Read every value below as a machine-learned estimate of what the stated method would give, not as a calculation or measurement. Some random noise has been added.

Within ML-predicted r²SCAN, the segregation energy (dopant energy at the best interface site minus that inside the semiconductor) for an interface between Yb (fcc) and Si(110) containing interstitial Au (remark: an idealized interface) comes to -3.9 eV.
Within the ML-predicted r²SCAN approximation, the solute segregation energy (energy with the dopant at its preferred interface site less that with it in the semiconductor) for Fe at an interstitial site at the interface of SiGe(110) with an overlayer of Mo₃Ge (remark: an idealized interface) takes the value -2.60 eV.
The table lists the ML-predicted r²SCAN segregation energy (minimum dopant energy over interface sites minus its energy within the semiconductor) for a substitutional Si atom in the interfacial region of Ni₂Si/Ge(111) (remark: an idealized interface) as about -0.26 eV.
The bulk-to-interface transfer energy (dopant energy at the best interface site minus that in the semiconductor) obtained with ML-predicted r²SCAN for TaIr₃ on Si(001) with an extra O atom between lattice sites at the interface (remark: an idealized interface) is -0.35 eV.
Within the ML-predicted r²SCAN approximation, the interface segregation energy for the amorphous Ho₀.₇Si₀.₃O₁.₄₁N₀.₁₆/Ge(001) interface with Zn at a site normally held by Ge (remark: an idealized interface; a learned potential made the glass) takes the value 0.3 eV.
According to ML-predicted r²SCAN, the solute segregation energy (energy with the dopant at its preferred interface site less that with it in the semiconductor) for the Li interstitial located at the Si(001)/Ti₂AlN (MAX phase) boundary (remark: an idealized interface) equals -1.08 eV.
Density functional theory with ML-predicted r²SCAN puts the interface segregation energy (referenced to the dopant inside the semiconductor, negative if the best interface site attracts it) for an interface between Nb₃Pt (relaxed from COD 1538015) and Si(001) containing Ge substituting for Si (remark: an idealized interface) at about 0.2 eV.
Note that the ML-predicted r²SCAN segregation energy (energy change on moving the dopant from inside the semiconductor to its most stable interface site) for one H atom in an interstitial position placed at the TiAl-on-Si(001) interface (remark: an idealized interface) is about -1.2 eV.
We report the ML-predicted r²SCAN dopant segregation energy for one N atom in place of a host Si atom at the interface that SiGe(001) forms with V₃Si (remark: an idealized interface) as -3.8 eV.
Q: What is the ML-predicted r²SCAN best-site segregation energy for the BaGe (relaxed from COD 2311050)/Si(001) heterointerface hosting As substituting for Si (remark: an idealized interface)? A: -1.3 eV.
According to ML-predicted r²SCAN, the segregation energy (negative when the best interface site is more stable than a site inside the semiconductor) for an extra F atom between lattice sites at the boundary between Si(001) and a film of amorphous Lu₀.₈Ti₀.₂O₁.₆ (remark: an idealized interface; a learned potential made the glass) equals -2.5 eV.
ML-predicted r²SCAN interface segregation energy (lowest-energy interface site minus semiconductor bulk site) for an extra Fe atom between lattice sites in the interfacial region of Na (bcc)/Si(001) (remark: an idealized interface): -1.5 eV.
For the segregation energy (final minus initial energy as the dopant leaves the semiconductor interior for the best interface site) of a single Pt interstitial at an interface site in the Os/Si(111) stack (remark: an idealized interface), ML-predicted r²SCAN yields -1.4 eV.
The value we adopt for the ML-predicted r²SCAN interfacial segregation energy (energy at the preferred interface site, taking the semiconductor interior as zero) of C at an interstitial site at the interface that Si(001) forms with LaCu₂ (relaxed from COD 1524225) (remark: an idealized interface) is -3.3 eV.
The ML-predicted r²SCAN data give the segregation energy (best interface site versus semiconductor bulk, negative values favour pile-up) for a single Ag interstitial at the Ru/Si(110) interface (remark: an idealized interface) as about -1.70 eV.
